Rough figures, taken from calculations and perturbed at random.

Approximate r²SCAN+rVV10 with HSE06 band edges predicts the valence band offset (CaCN2 relative to CuInSe2) for R-3m CaCN2(01-12) on I-42d CuInSe2(103) to be about -1.41 eV.
Applied to diffusion of iridium-site tin via iridium vacancies in fcc Ir, approximate r²SCAN gives the solute–vacancy pair binding energy (negative = repulsive) as about 0.5 eV.
Entry for a magnesium–titanium defect pair (MgHf–TiHf) in HfZrO4 (Pc, No. 7, an ordered alloy) (remark: the host may rearrange around Mg_Hf–Ti_Hf(+2); the host may rearrange around Mg_Hf–Ti_Hf(+1)): approximate HSE (+2/+1) charge transition level below the CBM = 4.67 eV.
Approximate HSE | a hafnium–vacancy defect pair (HfSi–VSi) in β-Si3N4 (remark: the host may rearrange around Hf_Si–v_Si(-2); Hf_Si–v_Si(-4) may not be converged; Hf_Si–v_Si can rearrange into a lower defect) | (-2/-4) charge transition level above the VBM | 3.8 eV
With approximate r²SCAN, the three-dimensional diffusion barrier (upper limit) for antimony hopping between interstitial positions in hexagonal La2O3 (q=+5) is about 3.35 eV.
Going by approximate HSE06 (VASP, unrelaxed), the segregation energy ΔE_seg vs. bulk for the tin impurity occupying silicon site 3 in plane 4, surrounded by 4 Si, at an amorphous Ni0.50Si0.50 contact on silicon (sample 4) should be about -0.20 eV.
Within approximate HSE, the metastable (+1/0) charge transition level above the VBM for an oxygen-site vacancy (VO) in zircon-type ZrSiO4 comes to about 3.4 eV.
For reference, the approximate r²SCAN+rVV10 with HSE06 band edges valence band offset (HoN relative to ZrSe2) for the HoN(100) (Fm-3m)/ZrSe2(0001) (P-3m1) heterojunction (remark: 4f levels left out) is about 0.57 eV.
In this work, the diffusion activation energy for diffusion of iridium-site manganese via iridium vacancies in fcc Ir at the approximate r²SCAN level is about 4.97 eV.
Within the approximate r²SCAN+rVV10 approximation, the work of separation for a Sr(111) coating on baddeleyite-structured ZrO2(−111) (remark: this method failed its lab check) takes the value about 0.66 J/m².
We report the approximate r²SCAN E_mig within the (0 0 1) plane for gallium hopping between interstitial positions in 4H-SiC (q=+1) as 1.90 eV.
When a chlorine–strontium defect pair (ClO–SrZr) in monoclinic ZrO2 (P2_1/c, No. 14) is treated with approximate HSE, the E_bind for Cl_O^{+1} + Sr_Zr^{-2} ⇌ (Cl_O–Sr_Zr)^{-1} (energy released on pairing) is 1.2 eV.
As for a lithium–vacancy defect pair (LiZn–VIn) in InGaZnO4 (P2/m, No. 10, an ordered alloy) (remark: Li_Zn–v_In(0) can rearrange into a lower defect; the host may rearrange around Li_Zn–v_In(0); Li_Zn–v_In can rearrange into a lower defect; the host may rearrange around v_In(0)), the E_bind for neutral defects (energy released on pairing) with approximate HSE comes out at 1.27 eV.
The table lists the approximate r²SCAN+rVV10 work of separation for Pn-3m Ag2O(110) on F-43m ThNiSn(110) as 4.0 J/m².
